LiCuGaBS4 (Pc), (010) surface
functional: ML-r2SCAN+rVV10
E_surf: 0.57 J/m²

CaLuHf2Mo2S4N (R-3m), (01-18) surface
functional: ML-DFT (r2SCAN)
E_surf: 1.10 J/m²

Hf8Sn(CN2)3N10 (P-3m1), (11-20) surface
functional: ML-r2SCAN+rVV10
E_surf: 1.58 J/m²

Ru3Si4 (Cmcm), (021) surface
functional: ML-DFT (r2SCAN)
E_surf: 1.72 J/m²

NaSiBO4 (Cc), (110) surface
functional: ML-DFT (r2SCAN)
E_surf: 0.98 J/m²

RaIn4Te7 (Pc), (100) surface
functional: ML-r2SCAN+rVV10
E_surf: 0.38 J/m²

YMnMg4 (I-4m2), (103) surface
functional: ML-DFT (r2SCAN)
E_surf: 0.97 J/m²

ordered In0.75Ga0.25Te (R3m), (11-20) surface
functional: ML-r2SCAN+rVV10
E_surf: 0.56 J/m²

Ba2SbI (R-3m), (11-20) surface
functional: ML-DFT (r2SCAN)
E_surf: 0.40 J/m²

Ca3GaSi3 (Imm2), (100) surface
functional: ML-DFT (r2SCAN)
E_surf: 0.87 J/m²

Hg3BeTe4 (I-42m), (001) surface
functional: ML-r2SCAN+rVV10
E_surf: 0.31 J/m²

Ba4RhAuZn2 (P-6m2), (0001) surface
functional: ML-DFT (r2SCAN)
E_surf: 0.23 J/m²

Ba3Te2S (P-3m1), (01-14) surface
functional: ML-r2SCAN+rVV10
E_surf: 0.43 J/m²

Ca2SnBi2 (Immm), (112) surface
functional: ML-r2SCAN+rVV10
E_surf: 0.55 J/m²

MgCa2TeS2 (Cmc21), (010) surface
functional: ML-r2SCAN+rVV10
E_surf: 0.59 J/m²

Hf6Sn2P (P-62m), (11-20) surface
functional: ML-DFT (r2SCAN)
E_surf: 1.84 J/m²

CF3 (I-43m), (530) surface
functional: ML-r2SCAN+rVV10
E_surf: 0.08 J/m²

Sr2LaSb3O11 (Pn-3), (310) surface
functional: ML-DFT (r2SCAN)
E_surf: 1.28 J/m²

La8Ir24ZnGa15 (Cmm2), (111) surface
functional: ML-DFT (r2SCAN)
E_surf: 1.77 J/m²

Pt2Bi3Te (P21), (10-1) surface
functional: ML-r2SCAN+rVV10
E_surf: 0.73 J/m²

Nb4VN5 (P63/mmc), (10-10) surface
functional: ML-DFT (r2SCAN)
E_surf: 2.59 J/m²

WNi (C2/c), (110) surface
functional: ML-DFT (r2SCAN)
E_surf: 3.02 J/m²

Er2GeTe (I41/amd), (100) surface
functional: ML-r2SCAN+rVV10
E_surf: 0.84 J/m²

Li2MgGeS4 (I-4), (001) surface
functional: ML-DFT (r2SCAN)
E_surf: 0.68 J/m²

NiPtO3 (Pna21), (010) surface
functional: ML-r2SCAN+U
E_surf: 1.89 J/m²

Er8P14Pd5Rh5 (P-42m), (001) surface
functional: ML-DFT (r2SCAN)
E_surf: 1.13 J/m²

Ba5Sb6O14 (P21/c), (010) surface
functional: ML-DFT (r2SCAN)
E_surf: 0.39 J/m²

AgGa2S4 (P-42m), (102) surface
functional: ML-DFT (r2SCAN)
E_surf: 0.33 J/m²

Ca4Pd3 (R-3m), (10-11) surface
functional: ML-DFT (r2SCAN)
E_surf: 0.73 J/m²

Ti4Ir2Cu3 (P-3m1), (0001) surface
functional: ML-DFT (r2SCAN)
E_surf: 1.69 J/m²

Pt3Hf2In4 (Cm), (001) surface
functional: ML-r2SCAN+rVV10
E_surf: 1.39 J/m²

BaLa5Cd2O6 (I4/mmm), (105) surface
functional: ML-DFT (r2SCAN)
E_surf: 0.71 J/m²